Surrogate-model predictions for known or invented materials:

BaCe₆UTlCrO₁₉ [P-1]
functional: ML-r2SCAN
conduction-band effective mass: 33 m_e

AlBN₂ [R-3m]
functional: ML-r2SCAN
conduction-band effective mass: 0.51 m_e

Sr3GdSn12O15N [P3]
functional: ML-r2SCAN
conduction-band effective mass: 0.75 m_e

CsPuGeTe₃ [P2₁/m]
functional: ML-r²SCAN+rVV10
conduction-band effective mass: 8.0 m_e

Li2MgH4 [Pbca]
functional: ML-r2SCAN
conduction-band effective mass: 0.61 m_e

Fe₂PbBr₈ [C2/m]
functional: ML-r²SCAN+rVV10
conduction-band effective mass: 15.2 m_e

Th₂VSn₂P₃O₁₆ [P-1]
functional: ML-r2SCAN
conduction-band effective mass: 31 m_e

C₁₁H₂₂IClO₂ [P2₁]
functional: ML-r²SCAN+rVV10
conduction-band effective mass: 5.3 m_e

C₂H₆TeBr₂ [C2/c]
functional: ML-r²SCAN+rVV10
conduction-band effective mass: 0.82 m_e

K₂TcF₈ [Pnma]
functional: ML-r2SCAN
conduction-band effective mass: 19.4 m_e

Sn₃GeSe₄ [Pm]
functional: ML-r²SCAN+rVV10
conduction-band effective mass: 0.273 m_e

Mo3Pb4Se3O16 [R3]
functional: ML-r²SCAN+U
conduction-band effective mass: 3.9 m_e